Throughout this document, values are a machine-learned model's estimates of what the named functional would produce, not calculations or measurements. Some random noise has been added.

The value we adopt for the ML-estimated hybrid DFT (HSE06) binding energy of the complex (energy released on pairing) for neutral pair from neutral constituents of the V_{La}–Au_{i} center in rhombohedral perovskite lanthanum aluminium oxide is 6.3 eV.
The short answer is that the ML-estimated hybrid DFT (HSE06) binding energy (positive if they attract) (between neutral defects) for the (Ti$_{\mathrm{i}}$ + Al$_{\mathrm{Ti}}$) complex in tetragonal strontium titanium oxide (I4/mcm) is 3.26 eV.
Within ML-estimated hybrid DFT (HSE06), the binding energy (positive if they attract) (between neutral defects) for a phosphorus–niobium defect pair (P(C)–Nb(C)) in diamond (C) comes to 0.4 eV.
In the case of the (Mn_i + Na_i) complex in zinc-blende GaSb (F-43m), the binding energy Eb (> 0 is attractive) for neutral defects from ML-estimated hybrid DFT (HSE06) is 0.86 eV.
The table lists the ML-estimated hybrid DFT (HSE06) pair binding energy for neutral defects (positive = bound) for a S–vacancy defect pair (S$_\text{Se}$–V$_\text{Zn}$) in cubic zinc selenide as 0.63 eV.
Our ML-estimated hybrid DFT (HSE06) estimate of the pairing energy for neutral pair from neutral constituents (> 0 is attractive) for a phosphorus-for-nitrogen substitution neighboring interstitial nickel in BN (boron nitride) (F-43m) is 1.5 eV.
Question: For a vacancy of Sr next to W on Sr's site in tetragonal SrTiO3 (I4/mcm), what is the binding energy E_b for neutral defects (isolated defects minus complex) in ML-estimated hybrid DFT (HSE06)? Answer: about 3.8 eV.
As for a N-site vacancy neighboring a Sb-for-N substitution (V_N–Sb_N) in beta-silicon nitride, the pair binding energy (> 0 is attractive) for neutral pair from neutral constituents with ML-estimated hybrid DFT (HSE06) comes out at about 0.9 eV.
Here the binding energy E_b (neutral defects, positive means attraction) for the (Ba_W + Ge_W) complex in 2H-WSe2 is given by ML-estimated hybrid DFT (HSE06) as 1.02 eV.
Going by ML-estimated hybrid DFT (HSE06), the binding energy (positive if they attract) (between neutral defects) for a pair made of a sulfur-for-oxygen substitution and a bromine-for-oxygen substitution (S$_{\mathrm{O}}$–Br$_{\mathrm{O}}$) in rhombohedral perovskite lanthanum aluminium oxide should be 0.5 eV.
ML-estimated hybrid DFT (HSE06) pair binding energy for neutral defects (energy cost of separating the pair) for La on Hf's site next to Sb on O's site in HfZrO4 (Pc, an ordered alloy): 1.40 eV.
The ML-estimated hybrid DFT (HSE06) pair binding energy (neutral defects, isolated defects minus complex) for W on C's site next to interstitial Mn in C (Fd-3m) is 4.94 eV.
In ML-estimated hybrid DFT (HSE06), the binding energy associated with molybdenum ditelluride monolayer with one B atom adsorbed on the sheet sitting right next to a single Se atom replacing Mo (remark: all defects neutral) is 0.8 eV.
The ML-estimated hybrid DFT (HSE06) number for the pair binding energy (neutral pair from neutral constituents, isolated defects minus complex) of the vacancy-Ni pair (V_W–Ni_i) in tungstenite (tungsten disulphide) (P63/mmc) is 3.2 eV.
